At the ML-r2SCANh level, CsHI2 (#12) shows a total (electronic + ionic) dielectric constant of 7.5. At the ML-r2SCAN+rVV10 with HSE06 band edges level, orthorhombic Sr3As4(010) contacted by tetragonal CuMnAs(100) (remark: this method failed a lab check) shows an n-type SBH of 0.43 eV. According to ML-r2SCAN, the PtPd2Fe (10-1) surface (#11) has a surface energy σ of 1.82 J/m^2. According to ML-r2SCAN, Zn2SnMnGe2 (#164) has an incompressibility of 65 GPa. According to ML-r2SCAN+rVV10, the Y2MgSe4 (001) surface (#122) (from the bulk band edges) has a VBM depth below vacuum of 5.68 eV. According to ML-r2SCAN, Au2TiHfCa2 (#62) has a ΔHf of -0.50 eV atom⁻¹. At the ML-HSE06 level, SnLi2GeBr6 (#146) shows a predicted energy band gap of 3.65 eV. At the ML-r2SCAN+U+rVV10 level, the Np6Pu4O15 (1-10) surface (#1) shows a VBM depth below vacuum of 2.86 eV. At the ML-r2SCAN+rVV10 level, monolayer PbI2 on 1T-TaSe2 shows a Wad (unrelaxed) of 0.21 J/m^2. According to ML-HSE06, FeCeSNO (#148) has a predicted energy band gap of 1.31 eV. According to ML-r2SCAN with HSE06's shift, amorphous Se29S52As19 (remark: a learned potential made the glass; this method failed a lab check) has a predicted Tauc band gap of 1.85 eV. According to ML-r2SCAN, MnPb3Al4 (R-3m) has a modulus of rigidity (G) of 17.3 GPa. According to ML-r2SCAN, RbIn3TeMo2O12 (#14) has an electron effective mass m* of 3.6 m₀. According to ML-r2SCAN, Al12Ni7Ag10O36 (#5) has a modulus of rigidity (G) of 56 GPa. At the ML-r2SCAN+rVV10 level, glassy SiC2.615N0.231 (density 3.108 g/cm³) (remark: a learned potential made the glass) shows a formation energy of 0.39 eV atom⁻¹. At the ML-r2SCAN level, InZn3HgLiS6 (#6) shows a total (electronic + ionic) dielectric constant of 10.2. At the ML-r2SCAN with HSE06 band edges level, a ZrCr2 contact to O-terminated diamond(111) (remark: this method failed a lab check) shows an n-type SBH of 3.43 eV. At the ML-r2SCAN level, La2C3N6 (#167) shows a ΔHf of -0.88 eV atom⁻¹. At the ML-r2SCAN and r2SCAN+rVV10 level, Sr3CaPa2N6 (C2/m) shows a total (electronic + ionic) dielectric constant of 41.7. At the ML-r2SCAN+rVV10 level, TiN(001) on TiC(001) (rock salt structure) (remark: this method failed a lab check) shows a work of separation of 1.51 J/m^2. At the ML-r2SCAN level, NiBaGe2 (#63) shows a modulus of rigidity (G) of 37.2 GPa. According to ML-r2SCAN+rVV10, Ge3Se8 (#148) has a modulus of rigidity (G) of 10.4 GPa. At the ML-r2SCAN level, Ir2GdSi2 (#129) shows a ΔHf of -1.11 eV atom⁻¹. According to ML-r2SCAN with hybrid band edges, amorphous Ti0.7Ge0.3O2 on monolayer MoSe2 (remark: a learned potential made the glass; this method failed a lab check) has a conduction band offset ΔEc (positive if lower in MoSe2) of 0.35 eV.